# Values estimated by a neural network for possibly hypothetical materials (not simulated directly)

We ran ML-r2SCAN on KSbAl2O6 [I4mm] (remark: without LO-TO splitting) and found that its highest-frequency Γ mode without LO–TO splitting is 879 1/cm.
When the Cu8GaGe2 (100) surface [Immm] is calculated with ML-r2SCAN, the work function is 4.74 eV.
When CsHBeCl4 [P21/m] is calculated with ML-r2SCAN+rVV10, the hole effective mass m_p* is 2.57 mₑ.
We ran ML-r2SCAN on the α-Ga2O3(0001)–ScRe2 interface and found that its specific interface energy γ_i is -3.30 J/m2.
When the W2C3 (10-14) surface [R-3m] is calculated with ML-r2SCAN+rVV10, the work function is 4.91 eV.
When the DyGe6Se8 (10-11) surface [R-3] is calculated with ML-r2SCAN, the work function is 5.12 eV.
When Cu2FeGaS4 [P21] is calculated with ML-r2SCAN, the ε_∞ (r2SCAN) is 10.5.
When Cs9ScTe4 [I4/mcm] is calculated with ML-HSE06, the estimated band gap E_g is 0.00 eV.